Estimates, from a fitted model

For each compound: ML-estimated C_11 [GPa]; ML-estimated highest zone-centre phonon frequency [cm-1]; ML-estimated α_L [ppm/K]
fluorine | 6.3, 1108, 44.1
KCoCl$_{3}$ | 38.1, 308, 27.2
diphosphorus trisulfide | 21.1, 557, 25.5